Estimates, from a fitted model

Columns: ML-estimated band gap [eV]; ML-estimated thermal conductivity [W/(m K)]; ML-estimated formation enthalpy [eV/atom]
Ca0.02Ba1.98YInTe5 | 1.35, 0.65, -1.47
Ce0.4Sr0.6N | 1.72, 4.88, -1.36
YbMn3H9O9 | 3.23, 2.86, -1.64
SnZr0.5Ti0.5Se3 | 0.74, 0.77, -0.98
La0.9016Tb0.0784FeO3 | 2.14, 4.73, -2.86
Na0.5Cs0.5Ag2PS4 | 2.91, 0.350, -0.59
NaBa2Ta0.12Nb2.88O10 | 3.39, 1.40, -3.04
Na2Sn2Hg3S3.2Se4.8 | 2.06, 0.53, -0.56
Al3.4In0.6SiC4 (#186) | 2.28, 10.4, -0.18
SrCoSO | 1.38, 2.60, -1.85
Rb2SnI5Br | 1.41, 0.388, -1.08
Rb1.56Ni0.5Ti7.5O16 | 2.61, 2.02, -3.12
AsBr2Nd3Se5 | 1.80, 0.70, -1.67
CuCrS4 | 0.75, 2.60, -0.53
Cs1.6Rb0.4In3AgS6 | 2.42, 0.61, -0.93
AgZn0.9Cd0.1InTe3 | 1.28, 0.92, -0.38